Rough figures, taken from calculations and perturbed at random

Q: What does approximate HSE06 give for one O atom in an interstitial position paired with Y on the Al sublattice at nearest-neighbour distance in α-Al2O3 [R-3c]?
A: The charge-neutral pair binding energy is 0.71 eV.

Q: What does approximate HSE06 give for one Mg atom in place of a host Si atom with a single Ge atom replacing Si as its nearest neighbour in 4H-SiC?
A: The binding energy of the complex formed via Ge_Si(0) + Mg_Si(-1) → Ge_Si–Mg_Si(-1) is 0.13 eV.

Q: What does approximate r2SCAN give for the +3 state of diffusing Ru interstitials in ZnO (wurtzite, unpaired electrons: 1) (remark: The search reached its limit of time before it had tried every likely hop, so a lower path is likelier than usual)?
A: The migration barrier (in all three dimensions) is 1.27 eV.

Task: estimate the approximate r2SCAN result for La migration by the vacancy mechanism in YOF [R-3m] (rhombohedral, on Y's site, paired with a vacancy of Y, charge -3).
Answer: activation energy for migration (within the (0 0 1) plane) 3.4 eV

Q: What does approximate HSE06 give for Mg atom at an interstitial site in charge state +2 in rhombohedral LaAlO3 (remark: 2 of the search's elastic bands or relaxations gave no result, which could hide a lower path)?
A: The migration barrier (in all three dimensions) is 0.03 eV.

Task: estimate the approximate HSE06 result for yttrium on the aluminum site beside sulfur on the nitrogen site in wurtzite AlN [P63mc].
Answer: binding energy for S_N(0) + Y_Al(0) → S_N–Y_Al(0) -0.37 eV

Task: estimate the approximate HSE06 result for the nearest-neighbour configuration of N occupying one O site and the Ge-on-La substitution in hexagonal La2O3.
Answer: CBM-referenced depth of ε(+2/0) 3.11 eV

Task: estimate the approximate r2SCAN result for Hf-site Zr with an adjacent Hf vacancy in charge state -4 in HfO2 (monoclinic).
Answer: migration barrier (along [0 0 1]) 3.24 eV

Q: What does approximate HSE06 give for a nearest-neighbor pair of the arsenic vacancy and a C_As substitution in zinc-blende GaAs?
A: The 0/-2 level relative to the VBM is 0.88 eV.

Task: estimate the approximate HSE06 result for As on C's site next to Sn on C's site in cubic diamond (C) (remark: As_C–Sn_C(0) may not be converged).
Answer: binding energy of the neutral pair -2.3 eV

Task: estimate the approximate HSE06 result for boron in place of one germanium atom paired with substitutional boron on the germanium sublattice in zinc-blende SiGe (an ordered alloy).
Answer: binding energy (positive if they attract) (B_Ge(-1) + B_Ge(-1) → B_Ge–B_Ge(-2)) -0.65 eV

Q: What does approximate HSE06 give for a nearest-neighbor pair of a missing oxygen atom and nitrogen at an oxygen site in rock-salt MgO?
A: The binding energy for E_F pinned at mid-gap is 0.62 eV.